compound	symmetry	system	functional	result
Ti3Ge	P42/n	(2 1 0) slab	ML-GGA-PBEsol	work function φ 3.93 eV
SrLaAuTe3	Pnma	-	ML-r²SCAN	mean κ_lat at 300 K with no phonon–isotope scattering (r2SCAN phonon BTE) 0.56 W m-1 K-1